To the reader: each result here is what a machine-learned model estimates the named functional would give, not a calculation or measurement. Some random noise has been added.

Here the work of separation (relaxed, with the impurity staying on whichever surface gives the lower energy) for the TiN(001)/Zr-ended aluminium diboride-type ZrB2(0001) junction incorporating Cl at an areal density of 6.7 nm^-2 (remark: this method has passed no lab check, and failed one on pairs that react) is given by estimated r2SCAN+rVV10 as about 0.6 J/m².
For a single H interstitial added to a dopant-vacancy complex of composition GeV in Si, the interstitial trapping energy (energy before capture minus energy after, neutral charge states throughout) at the estimated HSE06 level of theory is 2.69 eV.
The estimated r2SCAN functional places the work of separation after relaxation for the TiAl(101)/Ti-ended Ti5Si3(10-11) (Mn5Si3 structure) boundary decorated with 3.3e14 Cl atoms per square centimetre (remark: not checked against measurements) at about 1.2 J/m².
With the estimated HSE06 functional, the binding energy (neutral pair relative to its separate neutral parts, positive if bound) for Mg substituting for Si immediately neighbouring In occupying one Si site in Si works out to 0.9 eV.
